Estimates from a network trained on simulations for materials that may not exist.

Q: What does ML-r2SCAN+rVV10 give for C₂₄H₂₄MnN₆O₈S₂ [P1̄, No. 2]?
A: The longitudinal elastic wave velocity (v_l) is 4.30 km s⁻¹.